formula	symmetry	case	functional	remark	result
TaLaO4	P21/c	tantalum-site titanium	an ML model of the study of a defect (r²SCAN, against HSE06's band edges)	further charges may be stable	formation energy of the defect with the Fermi level at mid-gap, under growth conditions that favour it 0.32 eV
cubic TiRu(110)/tetragonal AlGaAs2(112) [zincblende (110)] interface, fit 4	-	-	ML-r²SCAN+rVV10 with HSE06 band edges	this method failed a lab check	Schottky barrier to the conduction band 0.64 eV
Sr4Zn3GaH4	Pmm2	(120) surface	ML-r2SCAN	-	surface energy γ 0.63 J/m²
LaCN2F	P21/m	-	ML-r²SCAN and HSE06	-	static ε_r 13.9